Mn9Nb2Ru (space group P-3m1) by ML-r2SCAN meta-GGA -> imaginary part of the dielectric constant due to interband transitions at 1.25 eV 41.1